Surrogate-model predictions

[surrogate r²SCAN+rVV10] body-centered tetragonal In(110) with a hexagonal ZrB2(10-11) overlayer: interfacial work of separation = 1.9 J/m²
[surrogate r²SCAN+rVV10] γ-Bi2MoO6(100) with a hexagonal HfB2(11-20) overlayer (remark: this method failed a lab check: work of separation): interfacial work of separation = 2.34 J/m²
[surrogate r²SCAN+rVV10] I4/mmm WSi2(101) on Pm-3m PrHg(111): interfacial work of separation = 2.49 J/m²
[surrogate r²SCAN+rVV10] cubic LaH2(111) with a D03 Fe3Si(111) overlayer: interfacial work of separation = 2.58 J/m²
[surrogate r²SCAN+rVV10] Fm-3m HgPo(110) on R-3 ZnSnF6(01-12) (remark: this method failed a lab check: work of separation): interfacial work of separation = 0.38 J/m²
[surrogate r²SCAN+rVV10] 413 MAX phase AlTi4N3(0001) with a rhombohedral MoB2(10-14) overlayer: interfacial work of separation = 5.08 J/m²
[surrogate r²SCAN+rVV10] tetragonal CuAl2(101) with a hexagonal AuSn(0001) overlayer: interfacial work of separation = 2.47 J/m²
[surrogate r²SCAN+rVV10] Na(110)/TaC(001) (remark: this method has passed no lab check, and failed one on pairs that react): interfacial work of separation = 0.93 J/m²
[surrogate r²SCAN+rVV10] Fd-3m Gd2Sn2O7(110) on Cmcm NaAlF4(010): interfacial work of separation = 0.79 J/m²
[surrogate r²SCAN+rVV10] pyrochlore La2Zr2O7(110) with a CsCl-type YbIn(110) overlayer (remark: this method failed a lab check: work of separation): interfacial work of separation = 1.08 J/m²
[surrogate r²SCAN+rVV10] tetragonal MgF2(110) with a cubic PtSn2(110) overlayer (remark: this method failed a lab check: work of separation): interfacial work of separation = 0.31 J/m²
[surrogate r²SCAN+rVV10] orthorhombic As2O5(100) with a cubic TiC(100) overlayer (remark: this method failed a lab check: work of separation): interfacial work of separation = 1.95 J/m²
[surrogate r²SCAN+rVV10] Ni(111)/NaF(001) (remark: this method failed a lab check: a work of adhesion's change between two substrates): interfacial work of separation = 0.42 J/m²
[surrogate r²SCAN+rVV10] rhombohedral GaF3(10-14) with an orthorhombic Al2TiO5(010) overlayer: interfacial work of separation = 1.78 J/m²
[surrogate r²SCAN+rVV10] Fd-3m NdPt2(111) on Im-3m Ta(100): interfacial work of separation = 3.99 J/m²
[surrogate r²SCAN+rVV10] hexagonal NiAs(10-10) with a bcc Ta(100) overlayer: interfacial work of separation = 3.85 J/m²
[surrogate r²SCAN+rVV10] P63mc CdS(10-10) on Pnma BaCu2S2(101): interfacial work of separation = 1.07 J/m²
[surrogate r²SCAN+rVV10] Fd-3m LiGa(110) on Pm-3m CsAu(110) (remark: this method failed a lab check: work of separation): interfacial work of separation = 0.83 J/m²
[surrogate r²SCAN+rVV10] Ir(111)/LaGaO3(120) (remark: this method failed a lab check: a work of adhesion's change between two substrates): interfacial work of separation = 1.57 J/m²
[surrogate r²SCAN+rVV10] Cmcm YGe3(001) on P63/mmc Zr3Al3C5(0001): interfacial work of separation = 2.15 J/m²
[surrogate r²SCAN+rVV10] cubic SrS(100) with a rhombohedral KLaS2(0001) overlayer: interfacial work of separation = 0.23 J/m²
[surrogate r²SCAN+rVV10] fcc Pd(100) with a cubic HoTe(100) overlayer: interfacial work of separation = 2.98 J/m²
[surrogate r²SCAN+rVV10] rhombohedral ZnSnO3(11-20) with a cubic SiGe(110) overlayer: interfacial work of separation = 1.97 J/m²
[surrogate r²SCAN+rVV10] R3m NiS(02-21) on Pm-3m YbPd(111): interfacial work of separation = 2.29 J/m²